Properties predicted by machine learning for possibly hypothetical materials (not simulated directly).

We ran ML-r2SCAN+rVV10 with HSE06 band edges on K on Ba's site in Ba2OTe (space group P4/nmm) (in the growth that favours it most) (remark: further charges may be stable) and found that its defect formation energy E^f for a mid-gap Fermi level is 0.24 eV.
When the Te_{Mn} defect in orthorhombic Cu2 Mn3 Te4 (space group Pbcn) (at the defect's most favorable μ limit) is calculated with ML-r2SCAN with HSE06 band edges (remark: further charges may be stable), the defect formation energy E^f for a mid-gap Fermi level is 1.48 eV.